Values estimated by a neural network for real and hypothetical materials.

At the ML-r2SCAN with HSE06 band edges level, TiAl2 in contact with aluminum arsenide (001) (remark: this method failed a lab check) shows an n-type Schottky barrier height of 0.69 eV.

At the ML-r2SCAN with HSE06 band edges level, NbN on Si(111) (remark: this method failed a lab check) shows an n-type Schottky barrier height of 0.52 eV.

At the ML-r2SCAN with HSE06 band edges level, Nb5Si3 on β-Ga2O3(001) (remark: this method failed a lab check) shows an n-type Schottky barrier height of 0.27 eV.

At the ML-r2SCAN with HSE06 band edges level, Ca5Au3 in contact with diamond(110) (remark: this method failed a lab check) shows an n-type Schottky barrier height of 3.98 eV.

According to ML-r2SCAN with HSE06 band edges, Nb6C5 in contact with zinc telluride (110) (remark: this method failed a lab check) has an n-type Schottky barrier height of 1.04 eV.

According to ML-r2SCAN with HSE06 band edges, Ti2Pd in contact with aluminum antimonide (001) (remark: this method failed a lab check) has an n-type Schottky barrier height of 0.93 eV.

At the ML-r2SCAN with HSE06 band edges level, Au2Pb in contact with InGaP2(001) (remark: this method failed a lab check) shows an n-type Schottky barrier height of 1.04 eV.

At the ML-r2SCAN with HSE06 band edges level, Nb2AlC in contact with diamond(001) (remark: this method failed a lab check) shows an n-type Schottky barrier height of 3.94 eV.